## C$_{31}$H$_{24}$N$_{9}$O [#1]
ML-r²SCAN results
static dielectric constant κ: 4.13